BaMg5Ca2 (space group Immm, orthorhombic) by ML-DFT-r2SCAN → modulus of rigidity 12.3 GPa
Sc2MnO (space group R-3m, rhombohedral) by ML-DFT-r2SCAN → modulus of rigidity 59 GPa